Neural-network predictions:

At the ML-r2SCAN+rVV10 level, Na3Ca2VSe6 (space group C2/m) shows a ΔE(VB1–VB2) of 0.023 eV.
At the ML-r2SCAN+rVV10 level, Ca1 Ga1 La1 S4 (space group P21/m) shows a ΔE(VB1–VB2) of 0.403 eV.
According to ML-r2SCAN, Br1 Cs4 F7 Fe2 H2 (space group P4/mmm) has a ΔE(VB1–VB2) of 0.017 eV.
According to ML-r2SCAN, O7 Pd2 Y2 (space group Fd-3m) has a ΔE(VB1–VB2) of 0.000 eV.
According to ML-r2SCAN+rVV10, Al1 Bi3 Se6 (space group R3m) has a ΔE(VB1–VB2) of 0.379 eV.
According to ML-r2SCAN+rVV10, Gd2YO3ClF2 (space group P1) has a ΔE(VB1–VB2) of 0.089 eV.
According to ML-r2SCAN, Cu1 F4 Pu1 (space group I4/mcm) has a ΔE(VB1–VB2) of 0.003 eV.
According to ML-r2SCAN, Ag9 As3 Mg2 Ni4 O18 (space group P-1) has a ΔE(VB1–VB2) of 0.041 eV.
According to ML-r2SCAN, Ho12 O20 Pd1 (space group I23) has a ΔE(VB1–VB2) of 0.009 eV.
At the ML-r2SCAN level, Cs2TcH9 (space group P-62m) shows a ΔE(VB1–VB2) of 0.000 eV.
According to ML-r2SCAN, Li2SnGe2O6(OH)2 (space group P-1) has a ΔE(VB1–VB2) of 0.017 eV.
According to ML-r2SCAN+rVV10, Br1 S1 (space group C2/m) has a ΔE(VB1–VB2) of 0.099 eV.
According to ML-r2SCAN+rVV10, S4 Se4 Sr2 Ti3 (space group C2/m) has a ΔE(VB1–VB2) of 0.133 eV.
According to ML-r2SCAN, Fr2RbAlH6 (space group Fm-3m) has a ΔE(VB1–VB2) of 0.129 eV.
At the ML-r2SCAN+rVV10 level, Cs2 P1 Sb1 Sr2 (space group P4mm) shows a ΔE(VB1–VB2) of 0.001 eV.
According to ML-r2SCAN+rVV10, Ba2 Ca1 Te3 (space group P-3m1) has a ΔE(VB1–VB2) of 0.004 eV.